Q: What does ML-r2SCAN give for PtPd₆Mo [P4/mmm]?
A: The atomisation energy per atom including spin-orbit effects is 4.53 eV per atom.

Q: What does ML-r2SCAN give for IrSc₃As₇ [Cmcm]?
A: The atomisation energy per atom including spin-orbit effects is 4.32 eV per atom.

Q: What does ML-r2SCAN give for Pb₃Mn₁₂As [Pmmm]?
A: The atomisation energy per atom including spin-orbit effects is 2.96 eV per atom.

Q: What does ML-r2SCAN give for Cr3Ni6Bi2Te8 [I4mm]?
A: The atomisation energy per atom including spin-orbit effects is 3.22 eV per atom.

Q: What does ML-r2SCAN give for Au₃Pd₉In₃Mg₂La [P4₂/nnm]?
A: The atomisation energy per atom including spin-orbit effects is 4.04 eV per atom.

Q: What does ML-r2SCAN give for Au₄CuTb [C2/m]?
A: The atomisation energy per atom including spin-orbit effects is 4.18 eV per atom.

Q: What does ML-r2SCAN give for Sn₃Zn₂La₂ [Cmcm]?
A: The atomisation energy per atom including spin-orbit effects is 3.45 eV per atom.

Task: estimate the ML-r2SCAN+rVV10 result for Bi₂MnLa₄Se [I4̄m2].
Answer: atomisation energy per atom including spin-orbit effects 4.54 eV per atom

Q: What does ML-r2SCAN give for WIr₈Sn₁₅CrBa₃ [Cm]?
A: The atomisation energy per atom including spin-orbit effects is 4.46 eV per atom.

Task: estimate the ML-r2SCAN+rVV10 result for Mg₂Ra₂Sb₂O [P6₃/mmc].
Answer: atomisation energy per atom including spin-orbit effects 3.72 eV per atom

Task: estimate the ML-r2SCAN+rVV10 result for PbSbPH₆I₃ [Pm].
Answer: atomisation energy per atom including spin-orbit effects 2.36 eV per atom

Q: What does ML-r2SCAN give for Y₇B₂Sb₃ [Cmmm]?
A: The atomisation energy per atom including spin-orbit effects is 4.90 eV per atom.

Q: What does ML-r2SCAN give for ScAuFe4 [P6/mmm]?
A: The atomisation energy per atom including spin-orbit effects is 4.46 eV per atom.

Q: What does ML-r2SCAN give for Hf2Sn2Pt2ZnAl [P-4m2]?
A: The atomisation energy per atom including spin-orbit effects is 4.85 eV per atom.

Task: estimate the ML-r2SCAN+rVV10 result for Sn₂Ca₆NClF₂ [Pc].
Answer: atomisation energy per atom including spin-orbit effects 4.31 eV per atom

Q: What does ML-r2SCAN give for Co₃MnHf₄ [Pmmm]?
A: The atomisation energy per atom including spin-orbit effects is 5.48 eV per atom.